yttrium scandium arsenide YSc2As3 (#71), (010) slab | ML-r²SCAN+rVV10 | surface energy per unit area: 0.9 J/m^2
Mg2BeZnSe4 (P2/c), (010) surface | ML-DFT-r2SCAN | surface energy per unit area: 0.4 J/m^2
Mg-Ag-Ga compound MgAgGa2 (#123), (001) slab | ML-DFT-r2SCAN | surface energy per unit area: 0.7 J/m^2
praseodymium indium selenide PrIn3Se6 (#33), (110) slab | ML-r²SCAN+rVV10 | surface energy per unit area: 0.5 J/m^2